Surrogate-model predictions

| Compound | Space group | Case | Functional | Remark | Result |
|---|---|---|---|---|---|
| tetragonal ZrO$_{2}$ | P4$_{2}$/nmc, no. 137 | Pt$_\text{i}$ diffusion, q=+2 | estimated HSE06 hybrid DFT | - | migration barrier 2.34 eV |
| anatase (TiO$_{2}$) | - | Ca–In complex (Ca$_\text{Ti}$–In$_\text{Ti}$) | ML-estimated HSE06 hybrid DFT | shallow levels aren't counted | transition level ε(2+/+) measured from the VBM 0.57 eV |